Estimates for ideal, clean interfaces

With surrogate r2SCAN+rVV10, we obtain for TaMoN(001) on Tl(0001) a work of separation of 1.14 J m-2.

With surrogate r2SCAN+rVV10, we obtain for CuTe(001) on PtSn2(111) a work of separation of 0.46 J m-2.

Calculations on K2SO4(001) on cubic ZnS(110) with surrogate r2SCAN+rVV10 yield a work of separation of 0.28 J m-2.

With surrogate r2SCAN+rVV10, we obtain for TmIn3(100) on Zr(0001) a work of separation of 2.97 J m-2.